- tetragonal Co$_{6}$Fe$_{3}$Mn$_{3}$Y$_{2}$S$_{15}$ [I$\bar{4}$, No. 82], interstitial calcium: an ML model of the study of a defect (r2SCAN+rVV10, against HSE06's band edges) (remark: further charges may be stable) defect's formation energy in mid-gap, under the growth that favours it 2.37 eV
- ArSe2 [C2/c], Se vacancy, in the growth that favours it most: ML-r2SCAN+rVV10 with HSE06 band edges (remark: further charges may be stable) formation energy with Fermi level in mid gap 0.67 eV
- Cu3TaS4 [P-43m], Hf on Ta's site: an ML model of the study of a defect (r2SCAN, against HSE06's band edges) (remark: further charges may be stable) defect's formation energy in mid-gap, under the growth that favours it 0.31 eV
- CsGe [I41/acd], interstitial C: an ML model of the study of a defect (r2SCAN, against HSE06's band edges) (remark: further charges may be stable) defect's formation energy in mid-gap, under the growth that favours it 3.57 eV
- cubic RuGe [P2$_{1}$3, No. 198], cobalt replacing germanium, optimal growth conditions for forming the defect: ML-r2SCAN with HSE06 band edges (remark: further charges may be stable) formation energy with Fermi level in mid gap 1.30 eV
- monoclinic KSi$_{2}$P$_{3}$ [C2/c, No. 15], carbon replacing silicon: an ML model of the study of a defect (r2SCAN, against HSE06's band edges) (remark: further charges may be stable) defect's formation energy in mid-gap, under the growth that favours it 1.98 eV
- tetragonal FeMg$_{2}$AgS$_{4}$ [I$\bar{4}$2m, No. 121], iron-site vacancy, optimal growth conditions for forming the defect: ML-r2SCAN with HSE06 band edges (remark: further charges may be stable) formation energy with Fermi level in mid gap 2.48 eV
- laurionite-type BaOHI, native hydrogen interstitial, optimal growth conditions for forming the defect: ML-r2SCAN+rVV10 with HSE06 band edges (remark: further charges may be stable) formation energy with Fermi level in mid gap 1.36 eV
- SiP2 [Pbam], interstitial Co, in the growth that favours it most: ML-r2SCAN+rVV10 with HSE06 band edges (remark: further charges may be stable) formation energy with Fermi level in mid gap 2.18 eV
- monoclinic Zn$_{3}$Sr$_{2}$Si$_{3}$As$_{5}$P$_{3}$ [Cc, No. 9], aluminum replacing silicon: an ML model of the study of a defect (r2SCAN, against HSE06's band edges) (remark: further charges may be stable) defect's formation energy in mid-gap, under the growth that favours it 0.04 eV
- Zn3Te2Se [Cc], interstitial H, in the growth that favours it most: ML-r2SCAN+rVV10 with HSE06 band edges (remark: further charges may be stable) formation energy with Fermi level in mid gap 2.17 eV
- La2Hf2O7 [Fd-3m], Mg on La's site, in the growth that favours it most: ML-r2SCAN with HSE06 band edges (remark: further charges may be stable) formation energy with Fermi level in mid gap 0.06 eV
- tetragonal AlInCu$_{2}$S$_{4}$ [I$\bar{4}$2m, No. 121], magnesium replacing aluminum, optimal growth conditions for forming the defect: ML-r2SCAN with HSE06 band edges (remark: further charges may be stable) formation energy with Fermi level in mid gap 0.22 eV
- trigonal BaGeTeO$_{6}$ [P312, No. 149], fluorine replacing oxygen, optimal growth conditions for forming the defect: ML-r2SCAN with HSE06 band edges (remark: further charges may be stable) formation energy with Fermi level in mid gap 0.52 eV
- Cu2In2SeS3 [C2], interstitial Ni: an ML model of the study of a defect (r2SCAN, against HSE06's band edges) (remark: further charges may be stable) defect's formation energy in mid-gap, under the growth that favours it 1.52 eV
- WSe2 [R3m], Se vacancy, in the growth that favours it most: ML-r2SCAN+rVV10 with HSE06 band edges (remark: further charges may be stable) formation energy with Fermi level in mid gap 2.20 eV
- As4S4 [P21/c], O on As's site: an ML model of the study of a defect (r2SCAN+rVV10, against HSE06's band edges) (remark: further charges may be stable) defect's formation energy in mid-gap, under the growth that favours it 1.61 eV
- triclinic SnHf$_{3}$Sr$_{4}$O$_{12}$ [P$\bar{1}$, No. 2], aluminum replacing hafnium, optimal growth conditions for forming the defect: ML-r2SCAN with HSE06 band edges (remark: further charges may be stable) formation energy with Fermi level in mid gap 0.04 eV
- rhombohedral As$_{2}$Te$_{3}$ [R$\bar{3}$m, No. 166], interstitial sulfur: an ML model of the study of a defect (r2SCAN+rVV10, against HSE06's band edges) (remark: further charges may be stable) defect's formation energy in mid-gap, under the growth that favours it 1.42 eV
- hexagonal MgSe [P6$_{3}$mc, No. 186], native magnesium interstitial, optimal growth conditions for forming the defect: ML-r2SCAN with HSE06 band edges (remark: further charges may be stable) formation energy with Fermi level in mid gap 0.33 eV
- BeGaAlSe4 [I-4], Sn on Al's site: an ML model of the study of a defect (r2SCAN+rVV10, against HSE06's band edges, with one trapped carrier's self-interaction removed) (remark: further charges may be stable) defect's formation energy in mid-gap, under the growth that favours it 0.75 eV
- monoclinic SnMgSiO$_{5}$ [C2/c, No. 15], native oxygen interstitial, optimal growth conditions for forming the defect: ML-r2SCAN with HSE06 band edges (remark: further charges may be stable) formation energy with Fermi level in mid gap 3.05 eV
- rhombohedral TiZrSn$_{2}$O$_{6}$ [R3m, No. 160], arsenic replacing tin, optimal growth conditions for forming the defect: ML-r2SCAN with HSE06 band edges (remark: further charges may be stable) formation energy with Fermi level in mid gap 0.96 eV
- monoclinic Mg$_{3}$SSe$_{2}$ [Cc, No. 9], selenium-site vacancy, optimal growth conditions for forming the defect: ML-r2SCAN+rVV10 with HSE06 band edges (remark: further charges may be stable) formation energy with Fermi level in mid gap 1.39 eV
- monoclinic Cd$_{3}$Se$_{2}$S [Cc, No. 9], interstitial carbon: an ML model of the study of a defect (r2SCAN+rVV10, against HSE06's band edges) (remark: further charges may be stable) defect's formation energy in mid-gap, under the growth that favours it 4.75 eV
- monoclinic Ga$_{2}$BeN$_{2}$ [Cm, No. 8], nitrogen-site vacancy, optimal growth conditions for forming the defect: ML-r2SCAN with HSE06 band edges (remark: further charges may be stable) formation energy with Fermi level in mid gap 1.44 eV
- ZnMg3S4 [P-43m], Li on Zn's site: an ML model of the study of a defect (r2SCAN+rVV10, against HSE06's band edges) (remark: further charges may be stable) defect's formation energy in mid-gap, under the growth that favours it 0.21 eV
- CuAuF6 [R-3], Mn on Cu's site, in the growth that favours it most: ML-r2SCAN with HSE06 band edges (remark: further charges may be stable) formation energy with Fermi level in mid gap 0.10 eV
- monoclinic Cu$_{2}$B$_{2}$SeS$_{3}$ [C2, No. 5], gold replacing selenium, optimal growth conditions for forming the defect: ML-r2SCAN with HSE06 band edges (remark: further charges may be stable) formation energy with Fermi level in mid gap 1.87 eV
- Cu2CdSnSe2S2 [C2], interstitial H: an ML model of the study of a defect (r2SCAN, against HSE06's band edges) (remark: further charges may be stable) defect's formation energy in mid-gap, under the growth that favours it 1.29 eV
- Ba3SnP3 [P21/c], N on P's site, in the growth that favours it most: ML-r2SCAN+rVV10 with HSE06 band edges (remark: further charges may be stable) formation energy with Fermi level in mid gap 1.80 eV
- orthorhombic PtCa$_{3}$Sb$_{2}$ [Pnma, No. 62], interstitial hydrogen: an ML model of the study of a defect (r2SCAN+rVV10, against HSE06's band edges) (remark: further charges may be stable) defect's formation energy in mid-gap, under the growth that favours it 0.53 eV